Estimates, from a fitted model

# ML-estimated volume modulus [GPa]; ML-estimated coefficient of thermal conductivity [W/(cm K)]; ML-estimated volume per atom V₀ [Å³ per atom]
Ho₀.₈₃Dy₀.₁₇FeO₃ 184 0.037 11.41
Zr₀.₀₈Ti₀.₉₂C₀.₉₁ 237 0.34 10.88
Au₀.₁₂Pd₀.₈₈Te₂ 62 0.15 24.3
MgGeP2 71 0.21 21.9
Ca3Fe2O6 139 0.047 12.43
LuBiO₃ 87 0.017 14.73
KMg₄Sb₃O₁₂ 124 0.039 11.98
AgGa₀.₉₅Er₀.₀₅Te₂ 40.6 0.013 29.8
Ba₀.₉₂Ni₄Cl₄.₉₄Si₇.₀₆ 64 0.09 18.14
Sr₂NiSeO₆ 133 0.025 11.95
K2CdBr4 14.7 0.0076 33.9
Im3̄m MgCoFeCr 121 0.13 13.27
Al7As2P5 85 0.27 21.1
MnS2O4 40.5 0.027 14.33
NdIr₄P₁₂ 183 0.070 15.77
SrZnSn 42.4 0.025 27.8